These calculated values have been blurred a little, so none is exact

formula	symmetry	system	theory	remark	result
4H-SiC	P63mc	As occupying one Si site adjacent to the C interstitial	approximate HSE06	-	binding energy when E_F lies at the valence band's top -1.17 eV
silicon	-	Sn_Si-Sn_Si complex	approximate HSE06	-	binding energy of the 0 complex 0.4 eV
β-Ga2O3	C2/m	nearest-neighbour configuration of substitutional S on the O site and a single F atom replacing O	approximate HSE06	-	E_B (neutral) -0.15 eV
monoclinic HfO2	-	S on O's site next to Ti on Hf's site	approximate HSE06	S_O–Ti_Hf(+6) may not be converged; the host may rearrange around S_O–Ti_Hf(+6); the host may rearrange around S_O(+6); S_O(+6) may not be converged	pair binding energy (S_O(+6) + Ti_Hf(0) → S_O–Ti_Hf(+6)) 1.26 eV
alpha-Al2O3	R-3c	Si_Al substitution beside lanthanum replacing an aluminum atom	approximate HSE06	-	complex binding energy, La_Al(+2) + Si_Al(+1) → La_Al–Si_Al(+3) -0.18 eV